Q: What does ML-DFT-r2SCAN give for tetragonal Ru2PtGa3 (P4/mmm, tetragonal)?
A: The λ at the reflectance dip is 636 nm.

Q: What does ML-r2SCAN+rVV10 give for rhombohedral La2PtRh (R3m, rhombohedral)?
A: The λ at the reflectance dip is 530 nm.